Ba8Au5 [C2/m] by ML-r2SCAN meta-GGA -> density of states at the Fermi energy 0.79 per eV per atom
Ni2SnS3 [P-3m1] by ML-r2SCAN meta-GGA -> log-log slope of magnetic moment versus volume 1.11
La4C3 [I-43d] by ML-r2SCAN meta-GGA -> vibrational free energy at 600 K -161 meV/atom
SrMg2Bi2 [P-3m1], C on Bi's site, in the growth that favours it most by ML-r2SCAN+rVV10 with HSE06 band edges (remark: further charges may be stable) -> defect formation energy ΔH_D,q (q = 0, E_F = E_V) 2.87 eV
Nb2Cu3Ir3 [Pmmm] by ML-r2SCAN meta-GGA -> estimated band gap in the presence of spin-orbit coupling 0.00 eV
Al(SO4)F [C2/c] by ML-r2SCAN+U shifted to the HSE06 gap -> Δn(λ → ∞) 0.0180
CsGeVBr6 [P312] by ML-r2SCAN+U+rVV10 shifted to the HSE06 gap -> direct-transition absorption onset at α = 1 × 10⁴ cm⁻¹ 1.54 eV
Mg6Ti9SiSn4Mo3 [P2/m] by ML-r2SCAN meta-GGA (remark: probably metallic, and in good metals electrons carry most of the heat) -> theoretical minimum κ_L 0.91 W m-1 K-1
GdMgAuO3 [P63mc] by ML-r2SCAN meta-GGA -> cohesive energy 5.43 eV/atom
MgNi8Au7 [Cmcm] by ML-r2SCAN meta-GGA -> reflectance (λ = 450 nm) 54.3 %
CaCd2F6 [P-31m], at 300 K by ML-r2SCAN meta-GGA -> percentage of the inverse lifetime of heat-carrying phonons due to four-phonon collisions 9.9
LaPd3Sb2 [C2/m] by ML-r2SCAN meta-GGA -> lowest bare plasma energy over all polarisations 2.10 eV